Rh2Ge on a Ge (111) substrate by ML-r²SCAN with HSE06 band edges (remark: this method failed a lab check) → Schottky barrier Φn 0.68 eV
CoRh4Ga5 [No. 57] by ML-r2SCAN → formation energy per atom -0.59 eV per atom